Surrogate-model predictions

ML-predicted r²SCAN+rVV10 gives Fm-3m Ag(111) covered by Pm-3m SrMg(100) a work of separation W_sep of 1.71 J m-2.
ML-predicted r²SCAN+rVV10 gives P63mc CdSe(10-10) on Fm-3m Li2Te(110) a work of separation W_sep of 0.41 J m-2.
ML-predicted r²SCAN+rVV10 gives P63/mmc Ho(0001) covered by R32 Ni3Se2(10-11) a work of separation W_sep of 2.96 J m-2.
ML-predicted r²SCAN+rVV10 predicts that Fm-3m NbN(100) covered by I-42m V3S(110) has a work of separation W_sep of 3.79 J m-2.
ML-predicted r²SCAN+rVV10 predicts that R-3m BaNiF6(10-10) on P42/nmc ZrO2(001) has a work of separation W_sep of 0.44 J m-2.
ML-predicted r²SCAN+rVV10 predicts that Cmcm ZrSi(111) on P63/mmc MnTe(10-12) (remark: this method failed a lab check: work of separation) has a work of separation W_sep of 1.29 J m-2.
ML-predicted r²SCAN+rVV10 predicts that Pmmn Cu3Al(100) covered by Fd-3m LiGa(111) has a work of separation W_sep of 1.54 J m-2.
ML-predicted r²SCAN+rVV10 gives Cmcm Pd3S(001) on Fm-3m TaN(100) a work of separation W_sep of 2.3 J m-2.
ML-predicted r²SCAN+rVV10 predicts that Na(110)/NaTaO3(010) (orthorhombic perovskite type) (remark: this method failed a lab check: a work of adhesion's change between two substrates) has a work of separation W_sep of 0.72 J m-2.
ML-predicted r²SCAN+rVV10 gives R-3m MoB2(10-11) on P63/mmc Ru(0001) a work of separation W_sep of 5.08 J m-2.
ML-predicted r²SCAN+rVV10 gives P63/mmc LaSeF(0001) covered by Pmn21 AgCu2PS4(010) a work of separation W_sep of 0.48 J m-2.
ML-predicted r²SCAN+rVV10 gives Pnma GdAlO3(100) covered by R-3m CaCN2(01-12) a work of separation W_sep of 1.77 J m-2.
ML-predicted r²SCAN+rVV10 gives P-4m2 HgCdTe2(100) [zincblende (110)] covered by I41/amd YSi2(103) (remark: this method failed a lab check: work of separation) a work of separation W_sep of 0.64 J m-2.
ML-predicted r²SCAN+rVV10 gives P21/c MoO2(10-1) covered by Fd-3m LaRh2(111) a work of separation W_sep of 2.4 J m-2.
ML-predicted r²SCAN+rVV10 predicts that Ce(111)/ZnO(11−20) (wurtzite type) (remark: this method failed a lab check: a work of adhesion's change between two substrates) has a work of separation W_sep of 2.37 J m-2.
ML-predicted r²SCAN+rVV10 predicts that Pm-3m NdZn(100) covered by I41/amd Mo2N(001) has a work of separation W_sep of 2.94 J m-2.
ML-predicted r²SCAN+rVV10 gives P-6m2 TaN(11-20) covered by Pm-3m TbZn(110) a work of separation W_sep of 3.42 J m-2.
ML-predicted r²SCAN+rVV10 predicts that I4/mcm Nb5Ge3(110) on Fd-3m YNi2(111) has a work of separation W_sep of 3.26 J m-2.
ML-predicted r²SCAN+rVV10 predicts that Al(111)/Ta-terminated TaN(10−12) (tungsten carbide structure) (remark: this method has passed no lab check, and failed one on pairs that react) has a work of separation W_sep of 3.34 J m-2.
ML-predicted r²SCAN+rVV10 gives I4/mcm Cr5B3(101) covered by I4/mmm ZrAl3(001) a work of separation W_sep of 4.46 J m-2.
ML-predicted r²SCAN+rVV10 predicts that AgMg(110)/MoN(0001) (δ-MoN type) (remark: this method has passed no lab check, and failed one on pairs that react) has a work of separation W_sep of 2.61 J m-2.
ML-predicted r²SCAN+rVV10 predicts that C2/c LaNbO4(010) covered by R-3m NaHF2(01-12) has a work of separation W_sep of 0.63 J m-2.
ML-predicted r²SCAN+rVV10 gives Pm-3m LaZn(110) covered by Pm-3m TbZn(110) a work of separation W_sep of 1.98 J m-2.
ML-predicted r²SCAN+rVV10 gives Fm-3m Co(110) covered by I4/mcm Nb5Si3(101) a work of separation W_sep of 4.18 J m-2.